## tetragonal AgAsInO5 [I4/mmm], Ag–As antisite pair, charge: 0
ML-r2SCAN results
antisite pair formation energy (nearby sites): 3.11 eV